A fitted model's guesses for real and hypothetical materials (not simulated directly):

formula	space group	system	functional	remark	result
LaY2In2GaSe6	R-3m	-	ML-r2SCAN	-	bulk modulus K 34 GPa
SnPO3F	P21/c	N on O's site	ML-HSE06	further charges may be stable	(0/1+) charge transition level above the VBM 0.7 eV
Ra<sub>2</sub>Hf<sub>7</sub>O<sub>16</sub>	R-3	-	ML-PBE0	-	electronic part of the relative permittivity (ε<sub>el</sub>) 4.0
P4/nmm BiOCl(001) on Cmc21 K2Se3(110), fit 3	-	-	ML-r²SCAN+rVV10	this method failed a lab check	work per unit area to separate the interface into two free surfaces 0.2 J/m²